Crystal & Symmetry & Method & Remark & Result \\
\hline
Mg$_{15}$CoB$_{144}$N$_{16}$ & #160 & ML-HSE06 & - & predicted electronic band gap 1.47 eV \\
junction between β-AlGaO$_{3}$ and β-AlIn$_{0.25}$Ga$_{0.75}$O$_{3}$ (substrate: β-Al$_{1.25}$In$_{0.25}$Ga$_{0.5}$O$_{3}$(001)) & - & an ML model of a dielectric-dependent hybrid + spin-orbit coupling & this method failed a lab check & valence band offset of β-AlGaO$_{3}$ with respect to β-AlIn$_{0.25}$Ga$_{0.75}$O$_{3}$ 0.00 eV \\